Properties predicted by machine learning for real and hypothetical materials

ML-r²SCAN gives the (2 2 1) face of Ru₅NbHf₄ (space group P4/mmm) a vacuum work function of 3.80 eV.

ML-r²SCAN with HSE06 band edges predicts that a missing Sc atom in AlScO₃ (space group Pnma) (defect formation energy minimized over growth conditions) (remark: further charges may be stable) has a formation energy (EF = Eg/2) of 0.17 eV.